Note: every value here is a machine-learned estimate of the named method's result; none was calculated or measured. Some random noise has been added.

For reference, the ML-HSE06 binding energy (positive if they attract) (between neutral defects) for a substitutional Ni impurity at the Ge site paired with a substitutional Cr impurity at the Si site (Ni_Ge–Cr_Si) in zinc-blende Si0.5Ge0.5 (F-43m, #216, long-range-ordered alloy) is 1.0 eV.
Density functional theory with ML-HSE06 puts the binding energy (positive if they attract) (between neutral defects) for the Sb-Ta pair (Sb(Ge)–Ta(i)) in zinc-blende SiGe (F-43m, ordered arrangement of the alloy atoms) at about 0.5 eV.
Note on the Co-Al pair (Co_Ge–Al_i) in zinc-blende SiGe (an ordered alloy): complex binding energy for neutral pair from neutral constituents (isolated defects minus complex) with ML-HSE06 is 3.2 eV.
Property: pairing energy (positive means attraction) for neutral pair from neutral constituents; system: the V_Si–Nb_Ge pair in zincblende Si0.5Ge0.5 (chemically ordered alloy); ML-HSE06 value: 2.7 eV.
The ML-HSE06 prediction for the complex binding energy for neutral defects (isolated defects minus complex) of interstitial Na next to interstitial Pt in diamond-cubic Ge (Fd-3m) is 1.4 eV.
The binding energy (positive if they attract) (between neutral defects) that ML-HSE06 assigns to silver on a lattice site next to selenium on a lattice site in diamond-cubic germanium (Fd-3m, no. 227) is 2.01 eV.
The ML-HSE06 binding energy of the added interstitial for an interstitial H atom held at the In4V complex in diamond cubic Si (remark: all defects neutral) is 1.17 eV.
For reference, the ML-HSE06 association energy (neutral defects, positive means attraction) for the Co–Ag complex (Co_Si–Ag_Si) in Si is about 0.1 eV.
The table lists the ML-HSE06 binding energy (positive if they attract) (between neutral defects) for a sulfur interstitial defect next to a platinum-on-germanium substitution in zinc blende Si0.5Ge0.5 (an ordered alloy) as about 0.6 eV.
As for Au_i–Au_i in zincblende SiGe (F-43m, ordered alloy), the E_b for neutral pair from neutral constituents (positive means attraction) with ML-HSE06 comes out at 1.5 eV.
